Machine-learning estimates.

formula; symmetry; system; method; E_surf [J m-2]
Cs2SrSiSe4; I222; (001) slab; ML-r2SCAN+rVV10; 0.31